Task: estimate the ML-r²SCAN+rVV10 result for a stack of two CoNiTe4 monolayers (remark: this method failed a lab check).
Answer: work of separation 0.713 J/m²

Q: What does ML-r²SCAN+rVV10 give for a stack of two TaSe2 monolayers (remark: this method failed a lab check)?
A: The work of separation is 0.359 J/m².

Q: What does ML-r²SCAN+rVV10 give for a stack of two Nb4Co2PdS12 monolayers (remark: this method failed a lab check)?
A: The work of separation is 0.348 J/m².

Q: What does ML-r²SCAN+rVV10 give for a stack of two MnS2 monolayers (remark: this method failed a lab check)?
A: The work of separation is 0.301 J/m².

Q: What does ML-r²SCAN+rVV10 give for a stack of two Ta3SiTe6 monolayers (remark: this method failed a lab check)?
A: The work of separation is 0.362 J/m².

Q: What does ML-r²SCAN+rVV10 give for a stack of two Sc2O5 monolayers (remark: this method failed a lab check)?
A: The work of separation is 0.416 J/m².

Task: estimate the ML-r²SCAN+rVV10 result for a stack of two WSSe monolayers (remark: this method failed a lab check).
Answer: work of separation 0.353 J/m²

Task: estimate the ML-r²SCAN+rVV10 result for bilayer CrSBr (remark: this method failed a lab check).
Answer: work of separation 0.239 J/m²

Task: estimate the ML-r²SCAN+rVV10 result for bilayer HgBi2S4 (remark: this method failed a lab check).
Answer: work of separation 0.501 J/m²

Q: What does ML-r²SCAN+rVV10 give for bilayer SiAs (remark: this method failed a lab check)?
A: The work of separation is 0.257 J/m².

Q: What does ML-r²SCAN+rVV10 give for a stack of two CrI3 monolayers (remark: this method failed a lab check)?
A: The work of separation is 0.212 J/m².

Q: What does ML-r²SCAN+rVV10 give for bilayer Ni2VSe2 (remark: this method failed a lab check)?
A: The work of separation is 0.392 J/m².

Q: What does ML-r²SCAN+rVV10 give for bilayer MnY2Te4 (remark: this method failed a lab check)?
A: The work of separation is 0.279 J/m².

Task: estimate the ML-r²SCAN+rVV10 result for bilayer VI2 (remark: this method failed a lab check).
Answer: work of separation 0.206 J/m²

Task: estimate the ML-r²SCAN+rVV10 result for bilayer Pt2N (remark: this method failed a lab check).
Answer: work of separation 0.468 J/m²

Q: What does ML-r²SCAN+rVV10 give for a stack of two NaCr2O2Br6 monolayers (remark: this method failed a lab check)?
A: The work of separation is 0.246 J/m².

Task: estimate the ML-r²SCAN+rVV10 result for bilayer PtTe (remark: this method failed a lab check).
Answer: work of separation 0.712 J/m²

Q: What does ML-r²SCAN+rVV10 give for a stack of two BiCl2 monolayers (remark: this method failed a lab check)?
A: The work of separation is 0.200 J/m².

Q: What does ML-r²SCAN+rVV10 give for a stack of two Zr3WSe8 monolayers (remark: this method failed a lab check)?
A: The work of separation is 0.311 J/m².

Task: estimate the ML-r²SCAN+rVV10 result for a stack of two AgGeI monolayers (remark: this method failed a lab check).
Answer: work of separation 0.254 J/m²

Task: estimate the ML-r²SCAN+rVV10 result for a stack of two La2PBr2 monolayers (remark: this method failed a lab check).
Answer: work of separation 0.203 J/m²

Task: estimate the ML-r²SCAN+rVV10 result for a stack of two TeOBr2 monolayers (remark: this method failed a lab check).
Answer: work of separation 0.230 J/m²

Task: estimate the ML-r²SCAN+rVV10 result for a stack of two Li2TeO3 monolayers (remark: this method failed a lab check).
Answer: work of separation 0.274 J/m²

Task: estimate the ML-r²SCAN+rVV10 result for a stack of two BiCo2Se4 monolayers (remark: this method failed a lab check).
Answer: work of separation 0.480 J/m²